Estimated by a model fitted to DFT

| formula | theory | remark | result |
|---|---|---|---|
| YCu5 (10-10) (P6/mmm)/Ta2AlC (0001) (P6_3/mmc) | surrogate r2SCAN+rVV10 | - | separation work 3.86 J/m^2 |
| SrZn2P2 (0001) (P-3m1)/BeTe (111)A (F-43m) | surrogate r2SCAN+rVV10 | - | separation work 0.96 J/m^2 |
| Nb (110)/Ta2O5 (110) interface | surrogate r2SCAN+rVV10 | this method failed a lab check: a work of adhesion's change between two substrates | ideal work of separation (W_sep) 2.03 J/m^2 |
| MgGeN2 (100) (Pna2_1)/Si (111) (Fd-3m) | surrogate r2SCAN+rVV10 | - | separation work 2.67 J/m^2 |
| GeTe (100) (Fm-3m)/BaHCl (001) (P4/nmm) | surrogate r2SCAN+rVV10 | - | separation work 0.42 J/m^2 |
| Co2Al9 (101) (P2_1/c)/B6As (01-12) (R-3m) | surrogate r2SCAN+rVV10 | this method failed a lab check: work of separation | separation work 2.64 J/m^2 |
| Ba3P4 (010) (Fdd2)/MgF2 (110) (P4_2/mnm) | surrogate r2SCAN+rVV10 | - | separation work 0.56 J/m^2 |
| Mo (111) (Im-3m)/Ge (111) (Fd-3m) | surrogate r2SCAN+rVV10 | this method failed a lab check: work of separation | separation work 3.44 J/m^2 |